ZrOTe [No. 164] by ML-HSE06 → optical dielectric constant 9.3
Ta2ZnSr3O9 [No. 164] by ML-r2SCAN → optical dielectric constant 4.25
MgSiN2 [No. 122] by ML-r2SCAN → optical dielectric constant 4.15
CaH4P2O6 [P-1] by ML-HSE06 → optical dielectric constant 2.41
Fe4Nb7Be8PaO32 [No. 15] by ML-HSE06 → optical dielectric constant 4.60
AlLaN2 [No. 152] by ML-HSE06 → optical dielectric constant 5.75
AuRbF6 [No. 148] by ML-r2SCAN → optical dielectric constant 2.49
TiCo7GeSb14O32 [R3m] by ML-HSE06, on the structure from r2SCAN+U → optical dielectric constant 4.36
Mo2SeS3 [P-6m2] by ML-HSE06 → optical dielectric constant 11.6
CsCuMo3O10 [P21/m] by ML-r2SCAN+U and HSE06 → optical dielectric constant 4.61
Na4SeO4Te [No. 42] by ML-r2SCAN → ε_elec from r2SCAN 3.18
Ag2GaScS4 [No. 15] by ML-HSEsol → optical dielectric constant 6.20
V3Ca5O13 [No. 2] by ML-HSE06 → optical dielectric constant 3.27
AsOCl [No. 59] by ML-HSE06 → optical dielectric constant 3.84
Tl2Si6O4Br2·2H2O [No. 14] by ML-HSE06 → optical dielectric constant 3.45
Tl2CsBrF2 [No. 11] by ML-r2SCAN → ε_elec from r2SCAN 3.49